Approximate values: calculated results with some random noise added.

The approximate HSE06 number for the 3D migration energy barrier E$_m$ of P$_{\mathrm{i}}$ diffusion in trigonal germanium dioxide (P3$_1$21, #152, α-quartz, q = -1) (remark: In r2SCAN a form with the displaced host atom further from the guest, or the host further rearranged, lies up to 0.3 eV below the lowest compact form) is about 2.4 eV.
For the orthorhombic AlInN$_2$(100) [wurtzite (11-20)]/chalcopyrite MgGeAs$_2$(100) interface, the hole barrier from AlInN$_2$ into MgGeAs$_2$ at the approximate r2SCAN+rVV10 with HSE06 band edges level of theory is about -0.82 eV.
For a system consisting of F on O's site next to N on O's site in α-Al2O3 (R-3c), the approximate HSE06 binding energy (neutral defects, > 0 is attractive) is about 5.58 eV.
Approximate r2SCAN | Sb$_{\mathrm{i}}$ diffusion in cubic SiGe (F$\bar{4}$3m, #216, ordered zinc-blende, q = -1) | migration energy in the (1 $\bar{1}$ $\bar{1}$) plane | about 0.89 eV
For the electron barrier from Hg$_{0.5}$Mg$_{0.5}$Se into Hg$_{0.0625}$Cd$_{0.9375}$Se of a HgMgSe (Hg content 50%)/HgCdSe (Hg content 6.25%) heterostructure, (110) orientation, at the in-plane lattice constant of Hg$_{0.5}$Mg$_{0.5}$Se, approximate HSE06 + SOC yields -0.22 eV.
Modelling N$_{\mathrm{i}}$ diffusion in trigonal silica (P3$_2$21, #154, α-quartz, q = -1) (remark: The lowest form's or the saddle's largest moves, in the smaller cell and then in HSE06, add up to over 0.8 Å, so HSE06's value is less sure) with approximate r2SCAN, one finds that the 3D migration energy barrier E$_m$ is 1.19 eV.
Q: What is the approximate HSE06 metastable (5+/4+) defect level below the bottom of the conduction band for substitutional tungsten on the hafnium site neighboring substitutional sulfur on the oxygen site (W$_{\mathrm{Hf}}$–S$_{\mathrm{O}}$) in monoclinic hafnium oxide (remark: a level of S_O–W_Hf may be missing)? A: about 5.2 eV.
Property: electron barrier from In$_{0.75}$Al$_{0.0625}$Ga$_{0.1875}$As into In$_{0.625}$Ga$_{0.375}$As; system: In0.75Al0.0625Ga0.1875As/In0.625Ga0.375As on InP(001); approximate HSE06 + SOC value: 0.04 eV.
